Approximate values from a learned model for possibly hypothetical materials (not simulated directly)

We ran ML-r²SCAN with HSE06's shift on amorphous Zr82Hf12Ta6 oxide (remark: a learned potential made the glass; this method failed a lab check) and found that its predicted Tauc gap is 5.0 eV. When amorphous Bi0.54Al0.46O1.04N0.31 is calculated with ML-r²SCAN with HSE06's shift (remark: a learned potential made the glass; this method failed a lab check), the predicted Tauc gap is 3.0 eV. We ran ML-r²SCAN with HSE06's shift on amorphous B2O3-SiO2-Na2O (molar ratio 37.8:60.1:2.1) (remark: a learned potential made the glass; this method failed a lab check) and found that its predicted Tauc gap is 8.1 eV. We ran ML-r²SCAN with HSE06's shift on amorphous ZrO2-Sc2O3-HfO2 (molar ratio 68.2:11.7:20.1) (remark: a learned potential made the glass; this method failed a lab check) and found that its predicted Tauc gap is 5.2 eV. We ran ML-r²SCAN with HSE06's shift on amorphous Cu81Zr19 oxide (remark: a learned potential made the glass; this method failed a lab check) and found that its predicted Tauc gap is 3.5 eV. We ran ML-r²SCAN with HSE06's shift on amorphous HfO2-Nb2O5-TiO2 (molar ratio 56.5:17.6:25.9) (remark: a learned potential made the glass; this method failed a lab check) and found that its predicted Tauc gap is 4.2 eV. When amorphous Al69Ni18Hf13 oxide is calculated with ML-r²SCAN with HSE06's shift (remark: a learned potential made the glass; this method failed a lab check), the predicted Tauc gap is 5.0 eV. When amorphous In0.45Al0.35La0.2O0.46N0.69 is calculated with ML-r²SCAN with HSE06's shift (remark: a learned potential made the glass; this method failed a lab check), the predicted Tauc gap is 2.5 eV. When amorphous Ni41Bi38Si21 oxide is calculated with ML-r²SCAN with HSE06's shift (remark: a learned potential made the glass; this method failed a lab check), the predicted Tauc gap is 3.7 eV. We ran ML-r²SCAN with HSE06's shift on amorphous Ta2O5-GeO2-TiO2-Al2O3 (molar ratio 26.8:41.6:24.2:7.4) (remark: a learned potential made the glass; this method failed a lab check) and found that its predicted Tauc gap is 4.6 eV. When amorphous BaO-Na2O (molar ratio 93.6:6.4) is calculated with ML-r²SCAN with HSE06's shift (remark: a learned potential made the glass; this method failed a lab check), the predicted Tauc gap is 3.3 eV. We ran ML-r²SCAN with HSE06's shift on amorphous Ni78Ti22 oxide (remark: a learned potential made the glass; this method failed a lab check) and found that its predicted Tauc gap is 4.0 eV. When amorphous Sb57Ti22S21 is calculated with ML-r²SCAN with HSE06's shift (remark: a learned potential made the glass; this method failed a lab check), the predicted Tauc gap is 0.9 eV. We ran ML-r²SCAN with HSE06's shift on amorphous Mg0.77Hf0.23O0.58N0.44 (remark: a learned potential made the glass; this method failed a lab check) and found that its predicted Tauc gap is 3.3 eV. We ran ML-r²SCAN with HSE06's shift on amorphous Ga21Si67Te12 (remark: a learned potential made the glass; this method failed a lab check) and found that its predicted Tauc gap is 1.0 eV. When amorphous Ta2O5-SiO2-La2O3 (molar ratio 35.1:47.3:17.6) is calculated with ML-r²SCAN with HSE06's shift (remark: a learned potential made the glass; this method failed a lab check), the predicted Tauc gap is 5.1 eV.